Estimates, from a fitted model

Columns: ML-estimated specific resistance [μΩ·cm]; ML-estimated isotropic shear modulus [GPa]
SnPr 69, 35
Zr6BaTe2 110, 39
PrCrAs3 170, 46
AgV8 58, 57
ZrSi12 43, 66
PtMoGe 320, 67
V2Ti4O 120, 71
Ga4NiCe 42, 49
Nb11Si8 60, 120
In5Sc2 23, 28
Ho3InNi2SnAu2 60, 46
Fe1.023Sb0.9P0.1 200, 62
Zr4Fe2O (Fd-3m) 200, 57
CeAl3Si 52, 46
GdZr2Pt2C0.8N0.2 210, 64
ErB2Rh2C 62, 65
V5P3 120, 110
MgNb2C 40, 90
Pt3Ni2 10, 90
Ta0.9W0.1 20, 78
IrGe2 56, 42
RhCr7 120, 100
Pt3Si4 28, 62
Ti2PSe2 130, 31